Estimates, from a fitted model

For each compound: ML-estimated lattice thermal conductivity [W/(m K)]; ML-estimated linear coefficient of thermal expansion [×10⁻⁶ K⁻¹]
NiIrMn2 (space group I-4m2), 9.4 11
ErSbPd, 4.98 11
Ca2S11, 1.99 19
La0.89Mn0.16Fe3.84Sb12.02, 1.43 13
SmAuSn (space group F-43m), 4.64 13
PCoSn, 7.1 12
CdGeTe2, 0.86 17
Sr5Al1.96In0.04Sb6, 0.95 15
AgGeTe2, 0.87 13
InCu0.05Ag0.95Te2, 1.27 7.0
Na5GeS3, 1.16 26
SrSb2Pd, 1.35 16
Bi3GeS7Sb, 0.71 14
Er2Sr3As4, 1.72 13
Ag2BaTe2, 0.498 18
Sr2.9Gd0.1Rh4Pb13, 0.87 19
Sr0.735Ca0.245Fe4Sb12.08, 1.57 14
ZrTeS, 3.25 13
CuWO6 (space group R3), 2.36 14
AgCe2Na6SbP4, 1.31 20
In30Ga16Ba8 (space group I-43m), 1.47 18
Mg2YbP2, 4.67 12
Bi2Te2.47Se0.53, 1.05 15
ZnHg2Cd2Se5, 0.78 4.4
CaTiTe3 (space group Pnma), 1.26 20
Sr0.94Fe4Sb10.872Ir1.208, 1.65 13
TlCu2SbS4, 1.87 10
Ba2Sr2As3 (space group C2/m), 0.98 16
Tl2DyLi3, 2.55 26
GeTe3Sn, 0.85 14
Fe3Ti2P2S3, 9.7 12
ZrZnNi2As2, 3.56 12